Properties predicted by machine learning for real and hypothetical materials (not calculations).

1. platinum containing dissolved iodine at 700 kelvin: ML-DFT (r2SCAN) grain boundary segregation free energy -1.00 eV